Estimates, from a fitted model

Columns: ML-estimated Knoop hardness [GPa]; ML-estimated formation enthalpy [eV/at.]
CeNiAs2, 4.8 -1.0
Ba2Si4Ni3B4O19, 11 -2.7
Fe3C2, 13 0.06
Nd2HoNbO7, 8 -3.6
Nd5B2C5 (P4/ncc), 7.3 -0.50
CsBaAs, 1.3 -0.9
Zr0.91Ta0.09C, 27 -1.1
TaRh, 3.7 -0.49
MgSb2(H4S3)6, 0.71 -0.29
SrGeP2, 5.8 -0.69
Ba2Sn3Ga4Se13, 3.1 -1.0
Y2O2Se, 6.0 -3.6
TiMn0.9Fe0.1O3, 6.4 -2.8
V3.7Ge0.3, 6.2 -0.14
Fe2Se0.3S2.7 (R-3c), 3.9 -0.53
Rh2RuSn, 4.5 -0.28
Mg(NbSn)6, 5.0 -0.28
Ca2OCl2, 1.8 -3.0
Ca17Ge31, 3.8 -0.50
HoEu2Sb2 (P-3m1, No. 164), 2.4 -1.3
Si2.8Sn1.2Pd3, 6.4 -0.46
Ho2.61La0.39NbO7, 9 -3.6
SrZnSi, 3.8 -0.45
MgCo2Se4 (C2/m), 3.3 -0.60
YIn3Co2 (P6/mmm, No. 191), 4.5 -0.27
FeMnCuCr, 2.9 0.03
TaNCoW, 12 -0.55
SeF4, 1.1 -1.7
TaSi, 14 -0.51
Fe0.6Ni0.4As, 6.3 -0.27
B2Cs2PtS6, 1.7 -0.8
Ca0.6983Y0.2328Mg2.061Al0.008, 2.3 -0.11